Output of a DFT surrogate for known or invented materials (not calculations):

Calculations on amorphous HfO2 with a crystalline V3Zr metal gate with ML-DFT-r2SCAN (remark: a learned potential made the glass) yield an ideal work of separation with unrelaxed surfaces of 3.92 J/m². Calculations on crystalline Rh3Ir on amorphous HfO2 with ML-DFT-r2SCAN (remark: a learned potential made the glass) yield an ideal work of separation with unrelaxed surfaces of 1.38 J/m². With ML-DFT-r2SCAN, we obtain for amorphous HfO2 with a crystalline TaVN2 metal gate, with 7 interfacial O atoms per nm² (remark: a learned potential made the glass) an ideal work of separation with unrelaxed surfaces of 4.07 J/m². Calculations on amorphous Al2O3 with an Au3Ti metal gate with ML-DFT-r2SCAN (remark: a learned potential made the glass) yield an ideal work of separation with unrelaxed surfaces of 1.43 J/m². Calculations on amorphous ZrO2 with a PdPt metal gate, with 7 interfacial O atoms per nm² with ML-DFT-r2SCAN (remark: a learned potential made the glass) yield an ideal work of separation with unrelaxed surfaces of 1.99 J/m². With ML-DFT-r2SCAN, we obtain for amorphous Al2O3 with a LuW metal gate (remark: a learned potential made the glass) an ideal work of separation with unrelaxed surfaces of 3.43 J/m². Calculations on CdTi on amorphous Al2O3 with ML-DFT-r2SCAN (remark: a learned potential made the glass) yield an ideal work of separation with unrelaxed surfaces of 1.21 J/m². Calculations on crystalline Cu on amorphous HfSiO4 with 2 O/nm² between them with ML-DFT-r2SCAN (remark: a learned potential made the glass) yield an ideal work of separation with unrelaxed surfaces of 1.13 J/m². With ML-DFT-r2SCAN, we obtain for amorphous Al2O3 with an AlZn metal gate (remark: a learned potential made the glass) an ideal work of separation with unrelaxed surfaces of 1.41 J/m². Calculations on amorphous ZrO2 with a crystalline Ti3ScN4 metal gate with ML-DFT-r2SCAN (remark: a learned potential made the glass) yield an ideal work of separation with unrelaxed surfaces of 1.98 J/m². Calculations on amorphous ZrO2 with a Sr3Nb metal gate with ML-DFT-r2SCAN (remark: a learned potential made the glass) yield an ideal work of separation with unrelaxed surfaces of 3.17 J/m². With ML-DFT-r2SCAN, we obtain for amorphous HfO2 with a crystalline HfMoC2 metal gate (remark: a learned potential made the glass) an ideal work of separation with unrelaxed surfaces of 1.99 J/m². With ML-DFT-r2SCAN, we obtain for amorphous Al2O3 with a WSc metal gate (remark: a learned potential made the glass) an ideal work of separation with unrelaxed surfaces of 3.80 J/m². With ML-DFT-r2SCAN, we obtain for amorphous HfO2 with a crystalline CdC metal gate (remark: a learned potential made the glass) an ideal work of separation with unrelaxed surfaces of 1.18 J/m². With ML-DFT-r2SCAN, we obtain for amorphous ZrO2 with a crystalline Sn3W metal gate (remark: a learned potential made the glass) an ideal work of separation with unrelaxed surfaces of 0.67 J/m². With ML-DFT-r2SCAN, we obtain for amorphous ZrO2 with a ZrPd metal gate (remark: a learned potential made the glass) an ideal work of separation with unrelaxed surfaces of 3.50 J/m². Calculations on amorphous SiO2 with a crystalline RuV metal gate with ML-DFT-r2SCAN (remark: a learned potential made the glass) yield an ideal work of separation with unrelaxed surfaces of 1.95 J/m². Calculations on amorphous Al2O3 with an In3Ni metal gate with ML-DFT-r2SCAN (remark: a learned potential made the glass) yield an ideal work of separation with unrelaxed surfaces of 0.39 J/m². Calculations on amorphous Al2O3 with a crystalline AlV metal gate with ML-DFT-r2SCAN (remark: a learned potential made the glass) yield an ideal work of separation with unrelaxed surfaces of 1.97 J/m². Calculations on amorphous HfO2 with a Rh3Ni metal gate with ML-DFT-r2SCAN (remark: a learned potential made the glass) yield an ideal work of separation with unrelaxed surfaces of 1.79 J/m². With ML-DFT-r2SCAN, we obtain for amorphous Al2O3 with a crystalline Ta3ZrC4 metal gate (remark: a learned potential made the glass) an ideal work of separation with unrelaxed surfaces of 1.40 J/m². Calculations on Bi3Sc on amorphous ZrO2 with 2 O/nm² between them with ML-DFT-r2SCAN (remark: a learned potential made the glass) yield an ideal work of separation with unrelaxed surfaces of 2.55 J/m². Calculations on amorphous ZrO2 with a crystalline Ir3AlC4 metal gate with ML-DFT-r2SCAN (remark: a learned potential made the glass) yield an ideal work of separation with unrelaxed surfaces of 2.41 J/m². Calculations on Rh3Zn on amorphous Al2O3 with ML-DFT-r2SCAN (remark: a learned potential made the glass) yield an ideal work of separation with unrelaxed surfaces of 1.27 J/m². With ML-DFT-r2SCAN, we obtain for amorphous ZrO2 with an Ir3Si metal gate, with 4.5 interfacial O atoms per nm² (remark: a learned potential made the glass) an ideal work of separation with unrelaxed surfaces of 2.77 J/m². Calculations on Os3Hf on amorphous SiO2 with ML-DFT-r2SCAN (remark: a learned potential made the glass) yield an ideal work of separation with unrelaxed surfaces of 1.86 J/m². Calculations on amorphous Al2O3 with a largely disordered CaRu metal gate with ML-DFT-r2SCAN (remark: a learned potential made the glass) yield an ideal work of separation with unrelaxed surfaces of 3.53 J/m². Calculations on amorphous ZrO2 with a Zr3Mo metal gate, with 4.5 interfacial O atoms per nm² with ML-DFT-r2SCAN (remark: a learned potential made the glass) yield an ideal work of separation with unrelaxed surfaces of 3.76 J/m². Calculations on amorphous SiO2 with a CdNb metal gate with ML-DFT-r2SCAN (remark: a learned potential made the glass) yield an ideal work of separation with unrelaxed surfaces of 0.27 J/m². With ML-DFT-r2SCAN, we obtain for amorphous Al2O3 with a Ba3Nb metal gate (remark: a learned potential made the glass) an ideal work of separation with unrelaxed surfaces of 2.45 J/m². Calculations on AgFe on amorphous SiO2 with ML-DFT-r2SCAN (remark: a learned potential made the glass) yield an ideal work of separation with unrelaxed surfaces of 0.19 J/m². Calculations on amorphous ZrO2 with a TaV metal gate, with 4.5 interfacial O atoms per nm² with ML-DFT-r2SCAN (remark: a learned potential made the glass) yield an ideal work of separation with unrelaxed surfaces of 3.49 J/m².